melt-quenched amorphous Zr0.6La0.36Ba0.04O1.78 was studied in ML-DFT (r2SCAN) (remark: a learned potential made the glass), where its zero-frequency dielectric constant equals 23.7.

a film of Al (111) on SnO2-terminated BaSnO3 (001) (cubic perovskite structure) was studied in ML-r2SCAN+rVV10 with HSE06 band edges, where its electron injection barrier equals -0.53 eV.

the CdS1−xSex (x = 0.5625)/GaAs1−xSbx (x = 0.5) interface, (001) orientation, at the in-plane lattice constant of GaSb was studied in ML-HSE06 + SOC (remark: this method failed a lab check), where its barrier height for holes going from the first layer to the second layer equals -1.41 eV.

triclinic ThMg3Tl2F16 in P-1 was studied in ML-r2SCAN+U, where its estimated band-gap energy equals 3.88 eV.

Within ML-r2SCAN+U, rhombohedral Ba3CaMnO6 in R-3c (absolute temperature 300 K) is found to have a k_L (no isotope scattering) of 5.5 W m-1 K-1.

Within ML-r2SCAN+rVV10, monoclinic NbSe3 (001) grown on rhombohedral KNdS2 (0001), fit 2 (remark: this method failed a lab check) is found to have a work per unit area to separate the interface into two free surfaces of 0.30 J m⁻².

Fe3Zn on amorphous HfO2 with 7 O/nm² between them was studied in ML-DFT (r2SCAN) (remark: a learned potential made the glass; this method failed a lab check), where its effective metal work function equals 4.75 eV.

Ca3Al3NbGe2O14 in P321 was studied in ML-G0W0 with spin-orbit coupling, where its estimated band-gap energy equals 6.51 eV.

The Hf_Pt–Pt_Hf double antisite in orthorhombic HfPtZn2 in Cmcm (charge: 0) was studied in ML-DFT (r2SCAN), where its swap energy ΔE_swap for two nearby atoms equals 2.52 eV.

Within ML-DFT (r2SCAN), the (101) surface of Ta3C in P42/n is found to have a work function Φ of 3.85 eV.

Tb5As4O12Cl3 in P2/c was studied in ML-DFT (r2SCAN), where its m_e* equals 1.76 m₀.

melt-quenched amorphous Si0.39Al0.33Mg0.24B0.04O1.57 was studied in ML-DFT (r2SCAN) (remark: a learned potential made the glass), where its zero-frequency dielectric constant equals 6.55.

Within ML-r2SCAN+rVV10, rhombohedral Ca7SeCl12 in R-3 is found to have an estimated band-gap energy of 5.02 eV.

Within ML-RPBE, a monoclinic Pb2TiO6(10-1) slab in C2/c is found to have a ΔE_H (RPBE) of -1.83 eV.

orthorhombic Ba4MnCdIn14Pd4 in Pmmm was studied in ML-DFT (r2SCAN), where its incompressibility equals 52 GPa.

Within ML-r2SCAN with HSE06 band edges, a Mg(Cu) center in monoclinic HoCuS2 in P21/c (growth conditions giving the lowest defect formation energy) (remark: further charges may be stable) is found to have a formation energy with the Fermi level at midgap of 1.15 eV.